Task: estimate the ML-r²SCAN+rVV10 with HSE06 band edges result for the Sc<sub>2</sub>Si<sub>2</sub>O<sub>7</sub>(110)–W(110) interface.
Answer: n-type Schottky barrier 1.74 eV

Q: What does ML-r²SCAN+rVV10 with HSE06 band edges give for the ZnWO<sub>4</sub>(010)–TiAl(101) interface?
A: The n-type Schottky barrier is 0.35 eV.

Q: What does ML-r²SCAN+rVV10 with HSE06 band edges give for the Sr<sub>2</sub>TiO<sub>4</sub>(001)–Pt<sub>3</sub>Sn(111) interface?
A: The n-type Schottky barrier is 1.11 eV.

Q: What does ML-r²SCAN+rVV10 with HSE06 band edges give for the SrO-terminated SrTiO<sub>3</sub>(001)–Ni(001) interface?
A: The n-type Schottky barrier is 0.80 eV.

Q: What does ML-r²SCAN+rVV10 with HSE06 band edges give for Rh(111) on ZrSiO4(100) (zircon structure)?
A: The n-type Schottky barrier is 2.47 eV.

Task: estimate the ML-r²SCAN+rVV10 with HSE06 band edges result for the KCl(001)–Cd(0001) interface.
Answer: n-type Schottky barrier 2.77 eV

Q: What does ML-r²SCAN+rVV10 with HSE06 band edges give for the BeAl<sub>2</sub>O<sub>4</sub>(100)–Ca(111) interface?
A: The n-type Schottky barrier is 3.52 eV.

Task: estimate the ML-r²SCAN+rVV10 with HSE06 band edges result for the PbWO<sub>4</sub>(001)–Rh(111) interface.
Answer: n-type Schottky barrier 1.84 eV

Task: estimate the ML-r²SCAN+rVV10 with HSE06 band edges result for the SrMoO<sub>4</sub>(001)–Re(0001) interface.
Answer: n-type Schottky barrier 0.97 eV

Q: What does ML-r²SCAN+rVV10 with HSE06 band edges give for the LaAlO<sub>3</sub>(11−20)–Ce(001) interface?
A: The n-type Schottky barrier is 0.87 eV.

Task: estimate the ML-r²SCAN+rVV10 with HSE06 band edges result for NiAl(110) on NaTaO3(120) (orthorhombic perovskite structure).
Answer: n-type Schottky barrier 0.03 eV

Task: estimate the ML-r²SCAN+rVV10 with HSE06 band edges result for the LaAlO<sub>3</sub>(10−14)–Sb(0001) interface.
Answer: n-type Schottky barrier 2.03 eV

Q: What does ML-r²SCAN+rVV10 with HSE06 band edges give for the corundum-type Al<sub>2</sub>O<sub>3</sub>(0001)–Sb(0001) interface?
A: The n-type Schottky barrier is 5.50 eV.

Task: estimate the ML-r²SCAN+rVV10 with HSE06 band edges result for the Li<sub>3</sub>PO<sub>4</sub>(110)–CuPd(110) interface.
Answer: n-type Schottky barrier 4.96 eV

Task: estimate the ML-r²SCAN+rVV10 with HSE06 band edges result for the anatase-type TiO<sub>2</sub>(101)–Ti(0001) interface.
Answer: n-type Schottky barrier 0.04 eV

Q: What does ML-r²SCAN+rVV10 with HSE06 band edges give for Cd(0001) on AlF3(11−20) (rhombohedral trifluoride structure)?
A: The n-type Schottky barrier is 1.11 eV.

Task: estimate the ML-r²SCAN+rVV10 with HSE06 band edges result for Ir(001) on SiC(11−20) (4H structure).
Answer: n-type Schottky barrier 1.78 eV

Task: estimate the ML-r²SCAN+rVV10 with HSE06 band edges result for the SrMoO<sub>4</sub>(112)–CoAl(110) interface.
Answer: n-type Schottky barrier 0.90 eV

Q: What does ML-r²SCAN+rVV10 with HSE06 band edges give for the BaO-terminated BaTiO<sub>3</sub>(001)–Rh(001) interface?
A: The n-type Schottky barrier is 1.50 eV.

Task: estimate the ML-r²SCAN+rVV10 with HSE06 band edges result for Cu3Au(111) on Al2O3(100) (β-gallia structure).
Answer: n-type Schottky barrier 3.03 eV

Task: estimate the ML-r²SCAN+rVV10 with HSE06 band edges result for the B<sub>2</sub>O<sub>3</sub>(01−11)–NiAl(110) interface.
Answer: n-type Schottky barrier 3.33 eV

Q: What does ML-r²SCAN+rVV10 with HSE06 band edges give for the SrO-terminated SrTiO<sub>3</sub>(001)–Ga(010) interface?
A: The n-type Schottky barrier is 0.55 eV.

Q: What does ML-r²SCAN+rVV10 with HSE06 band edges give for the WO<sub>3</sub>(−101)–Hf(0001) interface?
A: The n-type Schottky barrier is -0.06 eV.

Q: What does ML-r²SCAN+rVV10 with HSE06 band edges give for Cu(111) on MgGa2O4(001) (spinel structure)?
A: The n-type Schottky barrier is 1.66 eV.

Q: What does ML-r²SCAN+rVV10 with HSE06 band edges give for the Li<sub>2</sub>O(110)–Mo(110) interface?
A: The n-type Schottky barrier is 2.91 eV.

Q: What does ML-r²SCAN+rVV10 with HSE06 band edges give for the SnO<sub>2</sub>(101)–CuZn(110) interface?
A: The n-type Schottky barrier is -0.08 eV.

Q: What does ML-r²SCAN+rVV10 with HSE06 band edges give for the Hf-terminated SrHfO<sub>3</sub>(010)–Tl(0001) interface?
A: The n-type Schottky barrier is 2.24 eV.

Q: What does ML-r²SCAN+rVV10 with HSE06 band edges give for the ThO<sub>2</sub>(111)–Be(0001) interface?
A: The n-type Schottky barrier is 2.68 eV.

Q: What does ML-r²SCAN+rVV10 with HSE06 band edges give for the LaOBr(001)–Rh(001) interface?
A: The n-type Schottky barrier is 1.69 eV.

Q: What does ML-r²SCAN+rVV10 with HSE06 band edges give for the MgWO<sub>4</sub>(010)–Sr(111) interface?
A: The n-type Schottky barrier is 0.40 eV.

Q: What does ML-r²SCAN+rVV10 with HSE06 band edges give for the AlPO<sub>4</sub>(10−12)–Sn(100) interface?
A: The n-type Schottky barrier is 2.65 eV.

Q: What does ML-r²SCAN+rVV10 with HSE06 band edges give for Cu(111) on MgF2(101) (rutile structure)?
A: The n-type Schottky barrier is 3.37 eV.